Machine-learning estimates, not calculations

Q: What does ML-predicted r2SCAN+rVV10 give for LiAlGe(110) [F4̄3m] on a ZrCoBi(110) [F4̄3m] substrate?
A: The work of separation is 2.34 J/m2.

Task: estimate the ML-predicted r2SCAN+rVV10 result for Pm-3m LaB6(111) on Pbam Ca2SnO4(010) (remark: this method failed a lab check: work of separation).
Answer: work of separation 1.97 J/m2